Estimated by a model fitted to DFT

{"formula": "film of ScPt(111) on nickel monoaluminide (110)", "xc": "surrogate r²SCAN+rVV10", "work per unit area to separate the interface into two free surfaces [J/m²]": 3.01}
{"formula": "P21/c LaTaO4(100) on F-43m AlAs(110)", "xc": "surrogate r²SCAN+rVV10", "work per unit area to separate the interface into two free surfaces [J/m²]": 1.27}
{"formula": "film of barium telluride (100) on potassium tetrachloroplatinate (001)", "xc": "surrogate r²SCAN+rVV10", "work per unit area to separate the interface into two free surfaces [J/m²]": 0.18}
{"formula": "film of thorium monoselenide (100) on cobalt monogermanide (001)", "xc": "surrogate r²SCAN+rVV10", "work per unit area to separate the interface into two free surfaces [J/m²]": 2.84}
{"formula": "film of dinickel germanide (001) on zirconium(10-11)", "xc": "surrogate r²SCAN+rVV10", "work per unit area to separate the interface into two free surfaces [J/m²]": 4.55}
{"formula": "film of tantalum disilicide (10-11) on cadmium telluride (111)B", "xc": "surrogate r²SCAN+rVV10", "remark": "this method failed a lab check: work of separation", "work per unit area to separate the interface into two free surfaces [J/m²]": 1.13}
{"formula": "film of diplatinum silicide (100) on Ta2AlC(0001)", "xc": "surrogate r²SCAN+rVV10", "work per unit area to separate the interface into two free surfaces [J/m²]": 4.64}
{"formula": "film of Ag3Sn(001) on lanthanum monoselenide (100)", "xc": "surrogate r²SCAN+rVV10", "work per unit area to separate the interface into two free surfaces [J/m²]": 1.3}
{"formula": "film of Ti2AlC(0001) on hexagonal molybdenum disulfide (0001)", "xc": "surrogate r²SCAN+rVV10", "remark": "this method failed a lab check: work of separation", "work per unit area to separate the interface into two free surfaces [J/m²]": 3.19}
{"formula": "film of NaScO2(0001) on platinum tetrafluoride (010)", "xc": "surrogate r²SCAN+rVV10", "work per unit area to separate the interface into two free surfaces [J/m²]": 1.53}
{"formula": "P63mc AlN(10-10) on Pmn21 Cu2MgSiSe4(110)", "xc": "surrogate r²SCAN+rVV10", "work per unit area to separate the interface into two free surfaces [J/m²]": 0.82}
{"formula": "CuZn(110)–gallium phosphate (01−12) interface", "xc": "surrogate r²SCAN+rVV10", "remark": "this method failed a lab check: a work of adhesion's change between two substrates", "reversible work per unit area to separate the interface into two free surfaces [J/m²]": 0.81}